Estimated by a model fitted to DFT

Y (0001)/HfO2 (111) (baddeleyite type) interface
functional: ML-predicted r2SCAN+rVV10
remark: this method failed a lab check: a work of adhesion's change between two substrates
work of separation: 1.96 J/m²

Im-3m Na(110) on Pnnm NiSb2(110)
functional: ML-predicted r2SCAN+rVV10
work of separation: 1.3 J/m²